Machine-learning estimates, not calculations

Within ML-HSE06, a F_O substitution next to substitutional rhenium on the hafnium sublattice in monoclinic HfO2 (remark: shallow levels aren't counted) is found to have a +3/+2 thermodynamic level (from VBM) of 2.35 eV.